Estimated by a model fitted to DFT

formula & functional & remark & W$_{sep}$ [J/m²] \\
\hline
ZrTe$_{5}$(010)/LiF(100) stack & ML-r2SCAN+rVV10 & this method failed a lab check: work of separation & 0.16 \\
WSi$_{2}$(001)/Cs$_{2}$P$_{3}$(001) stack & ML-r2SCAN+rVV10 & this method failed a lab check: work of separation & 0.38 \\
YNi$_{2}$(100)/ferroelectric orthorhombic ZrO$_{2}$(100) stack & ML-r2SCAN+rVV10 & this method failed a lab check: work of separation & 2.39 \\
Ta$_{2}$AlC(0001)/CrO$_{2}$(101) stack & ML-r2SCAN+rVV10 & - & 4.34 \\
Bi$_{2}$MgO$_{6}$(100)/BaS(100) stack & ML-r2SCAN+rVV10 & - & 1.34 \\
Ba$_{3}$V$_{2}$O$_{8}$(0001)/Rb$_{2}$Te(111) stack & ML-r2SCAN+rVV10 & - & 0.7 \\
HfB$_{2}$(10-11)/Si$_{2}$N$_{2}$O(010) stack & ML-r2SCAN+rVV10 & this method failed a lab check: work of separation & 2.4 \\
RuO$_{2}$(101)/ScPt(110) stack & ML-r2SCAN+rVV10 & - & 3.53 \\
Pnma YAlO3(001) on Ama2 Sr2SnS4(100) & ML-r2SCAN+rVV10 & - & 0.63 \\
NiAs(10-10)/HfMo$_{2}$(100) stack & ML-r2SCAN+rVV10 & - & 3.93 \\
Zn(0001) (P6_3/mmc)/LaCrO3(100) (Pnma) interface & ML-r2SCAN+rVV10 & this method failed a lab check: work of separation & 1.05 \\
Sc$_{3}$InN(100)/Sb$_{2}$Te(0001) stack & ML-r2SCAN+rVV10 & - & 2.36 \\
RuAl(110) on a LaGaO$_{3}$(120) substrate & ML-r2SCAN+rVV10 & this method failed a lab check: a work of adhesion's change between two substrates & 1.66 \\
YPt$_{3}$(100)/Pt$_{2}$Si(112) stack & ML-r2SCAN+rVV10 & - & 3.41 \\
P63/mmc Zn(0001) on Pm-3n Mo3Ga(110) & ML-r2SCAN+rVV10 & - & 3.98 \\
PrCd(110)/TaRu(111) stack & ML-r2SCAN+rVV10 & - & 3.38 \\